81MgO–19La2O3 glass (mol%) / ML-DFT (r2SCAN) (remark: a learned potential made the glass) / static dielectric constant: 16.6
amorphous As35In27Te38 / ML-DFT (r2SCAN) (remark: a learned potential made the glass) / static dielectric constant: 22.8